Estimated by a model fitted to DFT

crystal & theory & remark & work of separation [J/m²] \\
\hline
VB$_{2}$(10-11) [P6/mmm] on an YSe(100) [Fm-3m] substrate & ML-predicted r2SCAN+rVV10 & - & 1.96 \\
Hf$_{3}$AlN(021) [Cmcm] on a ZnSiO$_{3}$(110) [C2/c] substrate & ML-predicted r2SCAN+rVV10 & this method failed a lab check: work of separation & 2.27 \\
Cu$_{3}$Au(111) on TiAl-terminated antiperovskite-structured Ti$_{3}$AlC(001) & ML-predicted r2SCAN+rVV10 & this method has passed no lab check, and failed one on pairs that react & 2.98 \\
MoO$_{2}$(010) [P2$_{1}$/c] on a Co$_{2}$FeAl(110) [Fm-3m] substrate & ML-predicted r2SCAN+rVV10 & - & 1.99 \\
YSF(0001) [P6$_{3}$/mmc] on a SrZn$_{2}$As$_{2}$(0001) [P-3m1] substrate & ML-predicted r2SCAN+rVV10 & - & 0.81 \\
Fe(111) [Im-3m] on a Pt$_{2}$Si(101) [I4/mmm] substrate & ML-predicted r2SCAN+rVV10 & - & 4.13 \\
Ir(100) [Fm-3m] on a MgCu$_{2}$(100) [Fd-3m] substrate & ML-predicted r2SCAN+rVV10 & - & 4.31 \\
AgAuF$_{4}$(101) [I4/mcm] on a CuGaSe$_{2}$(101) [I-42d] substrate & ML-predicted r2SCAN+rVV10 & - & 0.92 \\